# A fitted model's guesses for possibly hypothetical materials

When Ga₅CoWAu₄ (space group Pmn2₁) is calculated with ML-r²SCAN, the universal anisotropy index is 0.69.